At the ML-r²SCAN level, CaAlF5 in P212121 (remark: without LO-TO splitting) shows a highest optical phonon frequency at Γ of 702 1/cm.
According to ML-r2SCAN+rVV10, CuC6O4As8H4 in P-1 (remark: without LO-TO splitting) has a highest optical phonon frequency at Γ of 3133 1/cm.
At the ML-r²SCAN level, Ag3B7P2 in Amm2 (remark: without LO-TO splitting) shows a highest optical phonon frequency at Γ of 1113 1/cm.
According to ML-r2SCAN+U, MnTi23O48 in P21/c (remark: without LO-TO splitting) has a highest optical phonon frequency at Γ of 870 1/cm.
At the ML-HSE06 level, AcO6Ta3 in P63/mcm (remark: without LO-TO splitting) shows a highest optical phonon frequency at Γ of 705 1/cm.
According to ML-r2SCAN+rVV10, CdIrCl6 in C2 (remark: without LO-TO splitting) has a highest optical phonon frequency at Γ of 331 1/cm.
At the ML-r2SCAN+rVV10 level, dipotassium tetrachlorozincate (K2ZnCl4) in P21 (remark: without LO-TO splitting) shows a highest optical phonon frequency at Γ of 315 1/cm.
According to ML-r2SCAN+rVV10, C10H6AgNO2 in P-1 (remark: without LO-TO splitting) has a highest optical phonon frequency at Γ of 3255 1/cm.
According to ML-r²SCAN, CNaO5Pa in Pmn21 (remark: without LO-TO splitting) has a highest optical phonon frequency at Γ of 1588 1/cm.
At the ML-r²SCAN level, Rb3(B12H12)I in R-3m (remark: without LO-TO splitting) shows a highest optical phonon frequency at Γ of 2654 1/cm.
At the ML-r2SCAN+rVV10 level, BeTe4Zn3 in P1 (remark: without LO-TO splitting) shows a highest optical phonon frequency at Γ of 435 1/cm.
According to ML-r2SCANh, potassium metagermanate (K2GeO3) in Cccm (remark: without LO-TO splitting) has a highest optical phonon frequency at Γ of 843 1/cm.
At the ML-r²SCAN level, CuGaOS in I212121 (remark: without LO-TO splitting) shows a highest optical phonon frequency at Γ of 576 1/cm.
At the ML-r²SCAN level, indium orthoarsenate (InAsO4) in I41/amd (remark: without LO-TO splitting) shows a highest optical phonon frequency at Γ of 921 1/cm.
According to ML-r2SCAN+U, FeNb3O24P6 in R3 (remark: without LO-TO splitting) has a highest optical phonon frequency at Γ of 1284 1/cm.
According to ML-r²SCAN, Bi3Ga5O12 in Ia-3d (remark: without LO-TO splitting) has a highest optical phonon frequency at Γ of 713 1/cm.
According to ML-r2SCAN+U, Bi2GeMn2O8 in P4bm (remark: without LO-TO splitting) has a highest optical phonon frequency at Γ of 776 1/cm.
According to ML-r²SCAN, Ba2YTaO6 in Cm (remark: without LO-TO splitting) has a highest optical phonon frequency at Γ of 810 1/cm.
At the ML-r2SCANh level, Mn3O22P6Sn in P-1 (remark: without LO-TO splitting) shows a highest optical phonon frequency at Γ of 1267 1/cm.
At the ML-r2SCAN+rVV10 level, Mg13O3SSe9 in R3m (remark: without LO-TO splitting) shows a highest optical phonon frequency at Γ of 538 1/cm.
According to ML-r2SCAN+rVV10, AlGe2Mg2P5 in C2221 (remark: without LO-TO splitting) has a highest optical phonon frequency at Γ of 437 1/cm.
At the ML-r²SCAN level, As3KO9Yb in P-6c2 (remark: without LO-TO splitting) shows a highest optical phonon frequency at Γ of 917 1/cm.
At the ML-r2SCAN+rVV10 level, B2Sr2Te5 in P1 (remark: without LO-TO splitting) shows a highest optical phonon frequency at Γ of 790 1/cm.
At the ML-r2SCAN+U level, Bi2Cu3LiO6 in C2/m (remark: without LO-TO splitting) shows a highest optical phonon frequency at Γ of 629 1/cm.
According to ML-r2SCAN+U, MnNO4 in C2/c (remark: without LO-TO splitting) has a highest optical phonon frequency at Γ of 1381 1/cm.
At the ML-r²SCAN level, SrCaSbF in P4/nmm (remark: without LO-TO splitting) shows a highest optical phonon frequency at Γ of 278 1/cm.
At the ML-r2SCAN+U level, Ba2Cu2O6Pt in Cm (remark: without LO-TO splitting) shows a highest optical phonon frequency at Γ of 627 1/cm.
According to ML-r2SCAN+rVV10, AuIn2NiTe4 in I-42m (remark: without LO-TO splitting) has a highest optical phonon frequency at Γ of 190 1/cm.
According to ML-HSE06, Cd2O16Si7 in P-4b2 (remark: without LO-TO splitting) has a highest optical phonon frequency at Γ of 1227 1/cm.
At the ML-r2SCAN+rVV10 level, K3Rb3Se4Zn in Imm2 (remark: without LO-TO splitting) shows a highest optical phonon frequency at Γ of 190 1/cm.
According to ML-r²SCAN, O8Sr2Zr3 in C2/m (remark: without LO-TO splitting) has a highest optical phonon frequency at Γ of 651 1/cm.
According to ML-r²SCAN, CaMgO7V2 in P21/c (remark: without LO-TO splitting) has a highest optical phonon frequency at Γ of 990 1/cm.